{"formula": "WP2 deposited on AlGaAs2(001)", "xc": "ML-r2SCAN", "interface energy [J m-2]": 1.54}
{"formula": "PdSi deposited on ZnO(0001)", "xc": "ML-r2SCAN", "interface energy [J m-2]": -0.50}
{"formula": "ZrRuSi deposited on InAlAs2(110)", "xc": "ML-r2SCAN", "interface energy [J m-2]": 0.92}
{"formula": "Sr on CdS(0001)", "xc": "ML-r2SCAN", "interface energy [J m-2]": -4.79}
{"formula": "TiPt8 deposited on InAlAs2(001)", "xc": "ML-r2SCAN", "interface energy [J m-2]": 0.03}
{"formula": "IrGe deposited on GaP(110)", "xc": "ML-r2SCAN", "interface energy [J m-2]": 0.86}
{"formula": "HfW2 deposited on AlSb(001)", "xc": "ML-r2SCAN", "interface energy [J m-2]": 0.94}
{"formula": "Ca on 4H-SiC(000-1)", "xc": "ML-r2SCAN", "interface energy [J m-2]": 1.07}
{"formula": "ErPt2 deposited on ZnS(110)", "xc": "ML-r2SCAN", "interface energy [J m-2]": 0.16}
{"formula": "SrSi deposited on AlN(10-10)", "xc": "ML-r2SCAN", "interface energy [J m-2]": 1.66}
{"formula": "Ta2Ni deposited on In2AsP(110)", "xc": "ML-r2SCAN", "interface energy [J m-2]": 0.54}
{"formula": "GdB2 deposited on AlGaAs2(110)", "xc": "ML-r2SCAN", "interface energy [J m-2]": 0.25}
{"formula": "Ni deposited on Si(001)", "xc": "ML-r2SCAN", "interface energy [J m-2]": -1.27}
{"formula": "RhSn2 deposited on N-terminated diamond(001)", "xc": "ML-r2SCAN", "interface energy [J m-2]": 3.88}
{"formula": "TiTe deposited on Ge(110)", "xc": "ML-r2SCAN", "interface energy [J m-2]": 0.38}
{"formula": "PdCu deposited on 4H-SiC(0001)", "xc": "ML-r2SCAN", "interface energy [J m-2]": 0.86}
{"formula": "Ni3Ge deposited on AlSb(110)", "xc": "ML-r2SCAN", "interface energy [J m-2]": 0.79}
{"formula": "V4As3 deposited on F-terminated diamond(111)", "xc": "ML-r2SCAN", "interface energy [J m-2]": -4.03}
{"formula": "Y2Au deposited on α-Ga2O3(0001)", "xc": "ML-r2SCAN", "interface energy [J m-2]": -5.88}
{"formula": "Hf5Si3 deposited on H-terminated diamond(110)", "xc": "ML-r2SCAN", "interface energy [J m-2]": 1.06}
{"formula": "ZrZn on c-BN(001)", "xc": "ML-r2SCAN", "interface energy [J m-2]": 2.80}
{"formula": "TiIr3 deposited on GaSb(110)", "xc": "ML-r2SCAN", "interface energy [J m-2]": 0.81}
{"formula": "PtCoO2 deposited on Cd2SeTe(001)", "xc": "ML-r2SCAN", "interface energy [J m-2]": -1.27}
{"formula": "Pd deposited on 3C-SiC(001)", "xc": "ML-r2SCAN", "interface energy [J m-2]": -0.37}
{"formula": "PtSn2 deposited on InP(110)", "xc": "ML-r2SCAN", "interface energy [J m-2]": 0.74}
{"formula": "CoSi2 deposited on AlGaSb2(110)", "xc": "ML-r2SCAN", "interface energy [J m-2]": 1.27}
{"formula": "PdSi on 3C-SiC(001)", "xc": "ML-r2SCAN", "interface energy [J m-2]": 1.47}
{"formula": "PtBi deposited on Ga2AsP(001)", "xc": "ML-r2SCAN", "interface energy [J m-2]": 0.64}
{"formula": "Rh2P on Si(111)", "xc": "ML-r2SCAN", "interface energy [J m-2]": 0.04}
{"formula": "Zr3Si2 deposited on InGaAs2(001)", "xc": "ML-r2SCAN", "interface energy [J m-2]": 0.00}
{"formula": "VB2 on AlN(000-1)", "xc": "ML-r2SCAN", "interface energy [J m-2]": 2.58}
{"formula": "LaPt2 deposited on CdS(000-1)", "xc": "ML-r2SCAN", "interface energy [J m-2]": -0.54}